Surrogate-model predictions

crystal	symmetry	case	method	migration barrier [eV]
HfO2	Pca21	P migration by the interstitial mechanism, polar orthorhombic, charge -3	estimated r2SCAN meta-GGA	1.3
GeO2	P42/mnm	N migration by the vacancy mechanism, rutile, on O's site, paired with a vacancy of O, charge -1	ML-predicted r2SCAN meta-GGA	3.66
carbon	Fd-3m	Ti hopping between interstitial positions, diamond-cubic, doubly positive	estimated HSE06 hybrid DFT	2.1
germanium	Fd-3m	Cu hopping between interstitial positions, diamond-cubic, doubly positive	ML-predicted r2SCAN meta-GGA	0.16
TaN	P-6m2	Sb migration by the vacancy mechanism, WC-type, on Ta's site, paired with a vacancy of Ta	ML-predicted r2SCAN meta-GGA	3.51
zirconia	P42/nmc	vacancy-mediated I diffusion on the O sublattice, tetragonal, triply positive	ML-estimated r2SCAN meta-GGA	2.06
silicon carbide	F-43m	In hopping between interstitial positions, 3C, triply positive	ML-r2SCAN meta-GGA	3.26
cadmium telluride	F-43m	vacancy-mediated Sc diffusion on the Cd sublattice, zinc-blende, singly negative	surrogate r2SCAN meta-GGA	1.19
gallium phosphide	F-43m	C hopping between interstitial positions, zinc-blende, doubly negative	surrogate r2SCAN meta-GGA	1.09
In2O3	Ia-3	Ru migration by the interstitial mechanism, bixbyite, charge +3	ML-predicted r2SCAN meta-GGA	1.74
zinc telluride	F-43m	Ge hopping between interstitial positions, zinc-blende, singly positive	estimated r2SCAN meta-GGA	0.64
scandium oxide	Ia-3	vacancy-mediated F diffusion on the O sublattice, bixbyite, singly positive	ML-r2SCAN meta-GGA	2.28
AlN	P63mc	Pt migration by the interstitial mechanism, wurtzite, charge +2	ML-estimated r2SCAN meta-GGA	1.67
beryllium oxide	P63mc	vacancy-mediated P diffusion on the O sublattice, wurtzite, singly positive	ML-r2SCAN meta-GGA	2.97
silicon	Fd-3m	vacancy-mediated Ga diffusion on the Si sublattice, diamond-cubic, singly positive	ML-estimated r2SCAN meta-GGA	1.51
InGaAs2	P-4m2	H migration by the interstitial mechanism, ordered zinc-blende, charge -1	ML-predicted r2SCAN meta-GGA	0.72